Surrogate-model predictions

Q: What does ML-estimated r2SCAN+rVV10 give for BiAlO3(11-20) covered by SrRuO3(100) (remark: this method failed a lab check: work of separation)?
A: The separation work is 3.4 J/m².